Approximate values: calculated results with some random noise added.

In this work, the valence band discontinuity ΔE_v (positive if higher in ZnS) for hexagonal ZnS(10-10)/Ag2ZnSiS4(010) at the approximate r²SCAN+rVV10 with HSE06 band edges level is 0.22 eV.
When a nearest-neighbor S_{C}–As_{C} pair in carbon (C) (#227) (remark: As_C–S_C(0) has rearranged away from the named sites; the host may rearrange around As_C–S_C(0)) is treated with approximate DFT-HSE06, the association energy (Fermi level in the middle of the gap, energy released on pairing) is -0.62 eV.
Approximate r²SCAN (VASP, relaxed, spin orbit: False) puts the electron injection barrier shift for interstitial In in the amorphous film of an a-Ti0.50Si0.50/Si contact (site 2, 1 Ti and 6 Si neighbors, sample 4) at 0.21 eV.
For the lowest obtained energy ΔE_min at 3.57 Å defect spacing and charge +3, measured from the closest-pair configuration of a nearest-neighbor Vac_{O}–Nb_{Hf} pair in monoclinic hafnium dioxide (#14), approximate DFT-r2SCAN yields about 0.04 eV.
For the interface between La3Os and amorphous ZrO2 (remark: a learned potential made the glass), the approximate DFT-r2SCAN rigid work of separation is about 3.43 J m⁻².
This section concerns a nearest-neighbor Vac_{W}–Nb_{W} pair in 2H-tungsten(IV) selenide, whose association energy (neutral pair from neutral constituents, energy released on pairing) in approximate DFT-HSE06 is about 0.67 eV.
As for Nb2Se9(010)/AlGaAs2(100) [zincblende (110)], the conduction band discontinuity ΔE_c (positive if higher in Nb2Se9) with approximate r²SCAN+rVV10 with HSE06 band edges comes out at 0.29 eV.
For a solid solution of nitrogen in silver at a temperature of 400 K, the E_seg,min expected from approximate DFT-r2SCAN is -0.47 eV.
The approximate HSE06 + SOC number for the conduction band discontinuity ΔE_c (positive if higher in ZnO) of Mg0.125Zn0.875O/ZnO on ZnO(0001) is about 0.00 eV.
For reference, the approximate DFT-HSE06 metastable (-/0) thermodynamic transition level above the valence band edge for a nearest-neighbor Vac_{O}–Ca_{Ga} pair in beta-gallia (#12) is 2.73 eV.
Modelling boron sitting on aluminum or gallium sites where the AlN layer meets the underlying GaN(0001) (2.85×10¹⁴ cm⁻²) with approximate DFT-r2SCAN, one finds that the segregation energy from bulk AlN is about -0.17 eV.
For reference, the approximate r²SCAN+rVV10 with HSE06 band edges valence band discontinuity ΔE_v (positive if higher in Gd3BiO3) for C2/m Gd3BiO3(20-1) on R-3m KSmS2(0001) (remark: 4f levels left out) is 0.3 eV.
What does approximate DFT-HSE06 give for the association energy (Hf_{Ge}[0] + N_{O}[-] ⇌ (Hf_{Ge}–N_{O})[-], energy released on pairing) of a nearest-neighbor N_{O}–Hf_{Ge} pair in alpha-quartz germanium oxide (#152)? about -0.41 eV.
